Estimated by a model fitted to DFT

Calculations on N_i–Y_Ga in gallium nitride with ML-DFT-HSE06 yield a complex binding energy for Y_Ga (q = 0) + N_i (q = +2) -> (Y_Ga-N_i) (q = +2) (isolated defects minus complex) of 0.17 eV.
Calculations on Mn_i–Sn_Si in beta-silicon nitride (No. 176) with ML-predicted DFT-HSE06 yield a complex binding energy for neutral pair from neutral constituents (isolated defects minus complex) of 0.59 eV.
Calculations on C migration by the vacancy mechanism in Ni (Fm-3m) (fcc, on Ni's site, paired with a vacancy of Ni) with estimated DFT-r2SCAN yield a migration barrier of 1.17 eV.
With estimated DFT-HSE06, we obtain for Li_Al–Ga_La in rhombohedral perovskite LAO a complex binding energy for neutral pair from neutral constituents (isolated defects minus complex) of 0.84 eV.
Calculations on interstitial Sn (Sn_i) diffusion in tungsten diselenide (No. 194) (bulk 2H, neutral charge state) with ML-predicted DFT-r2SCAN yield a migration barrier of 1.14 eV.
Calculations on Y_C–Mg_C in carbon (No. 227) with surrogate DFT-HSE06 yield a complex binding energy for neutral pair from neutral constituents (isolated defects minus complex) of 6.87 eV.
Calculations on interstitial Cu (Cu_i) diffusion in silica (No. 154) (α-quartz, 2+ charge state) with ML-estimated DFT-HSE06 yield a migration barrier of 0.12 eV.
With surrogate DFT-HSE06, we obtain for Cd_Hf–Ca_Hf in monoclinic hafnia a complex binding energy for Ca_Hf (q = 0) + Cd_Hf (q = -1) -> (Ca_Hf-Cd_Hf) (q = -1) (isolated defects minus complex) of 1.04 eV.
Calculations on interstitial Fe (Fe_i) diffusion in copper(I) oxide (No. 224) (cuprite, 3+ charge state) with surrogate DFT-HSE06 yield a migration barrier of 0.6 eV.
With estimated DFT-HSE06, we obtain for O_Si–I_Si in silicon a complex binding energy for I_Si (q = 0) + O_Si (q = 0) -> (I_Si-O_Si) (q = 0) (isolated defects minus complex) of 2.86 eV.
Calculations on interstitial W (W_i) diffusion in beryllium oxide (No. 186) (wurtzite, 3+ charge state) with ML-estimated DFT-HSE06 yield a migration barrier of 2.29 eV.
With estimated DFT-r2SCAN, we obtain for diffusion of the Ge_Ni-V_Ni complex in nickel disilicide (No. 225) (fluorite-type) a migration barrier of 3.2 eV.
With surrogate DFT-HSE06, we obtain for Na on Al's site next to Zr on Al's site in wurtzite AlN (P63mc) (remark: shallow levels aren't counted) a transition level ε(2-/1-) measured from the VBM of 5.57 eV.
Calculations on Ni migration by the interstitial mechanism in YF3 (Pnma) (orthorhombic, charge +3) with estimated DFT-r2SCAN yield a migration barrier of 1.87 eV.
Calculations on diffusion of the Fe_C-V_C complex in silicon carbide (No. 216) (3C, 2+ charge state) with ML-estimated DFT-HSE06 yield a migration barrier of 6.02 eV.
With ML-predicted DFT-HSE06, we obtain for interstitial Ga (Ga_i) diffusion in zinc sulphide (No. 216) (zinc-blende, 1+ charge state) a migration barrier of 0.93 eV.
With ML-DFT-HSE06, we obtain for interstitial Cu (Cu_i) diffusion in germanium (neutral charge state) a migration barrier of 0.17 eV.
With surrogate DFT-HSE06, we obtain for Mg_Ga–I_O in β-gallium(III) oxide a complex binding energy for Fermi energy at the conduction band edge (isolated defects minus complex) of 0.68 eV.
Calculations on Si_Se–Ag_Zn in zinc selenide with ML-estimated DFT-HSE06 yield a complex binding energy for Ag_Zn (q = +1) + Si_Se (q = 0) -> (Ag_Zn-Si_Se) (q = +1) (isolated defects minus complex) of 1.52 eV.
With surrogate DFT-HSE06, we obtain for K_Ga–Ag_Ga in gallium phosphide (remark: shallow levels aren't counted) a transition level ε(2-/1-) measured from the VBM of 0.82 eV.
With ML-predicted DFT-HSE06, we obtain for Na_i–V_N in h-boron nitride (No. 194) a complex binding energy for V_N (q = -1) + Na_i (q = +1) -> (V_N-Na_i) (q = 0) (isolated defects minus complex) of 2.96 eV.
With surrogate DFT-HSE06, we obtain for Li_i–Hf_Ge in rutile germania (No. 136) a complex binding energy for Fermi energy at the valence band edge (isolated defects minus complex) of 0.08 eV.
Calculations on Sc_Sn–Cl_O in cassiterite (tin dioxide) with ML-estimated DFT-HSE06 yield a complex binding energy for Cl_O (q = +2) + Sc_Sn (q = +1) -> (Cl_O-Sc_Sn) (q = +3) (isolated defects minus complex) of 0.95 eV.
Calculations on V_Al–Li_Al in corundum (aluminum oxide) with surrogate DFT-HSE06 yield a complex binding energy for Li_Al (q = -2) + V_Al (q = 0) -> (Li_Al-V_Al) (q = -2) (isolated defects minus complex) of 0.65 eV.